{"formula": "two-layer GeBr4O12", "xc": "ML-r2SCAN+rVV10", "remark": "this method failed a lab check", "work of separation [J/m²]": 0.42}
{"formula": "bilayer LaS3", "xc": "ML-r2SCAN+rVV10", "remark": "this method failed a lab check", "work of separation [J/m²]": 0.30}
{"formula": "two-layer TaNiTe3", "xc": "ML-r2SCAN+rVV10", "remark": "this method failed a lab check", "work of separation [J/m²]": 0.35}
{"formula": "two-layer In2Te3", "xc": "ML-r2SCAN+rVV10", "remark": "this method failed a lab check", "work of separation [J/m²]": 0.26}
{"formula": "bilayer AgS2Cl", "xc": "ML-r2SCAN+rVV10", "remark": "this method failed a lab check", "work of separation [J/m²]": 0.29}
{"formula": "two-layer YBr3", "xc": "ML-r2SCAN+rVV10", "remark": "this method failed a lab check", "work of separation [J/m²]": 0.16}
{"formula": "bilayer NbIrS4", "xc": "ML-r2SCAN+rVV10", "remark": "this method failed a lab check", "work of separation [J/m²]": 0.35}
{"formula": "bilayer NaInI4O12", "xc": "ML-r2SCAN+rVV10", "remark": "this method failed a lab check", "work of separation [J/m²]": 0.76}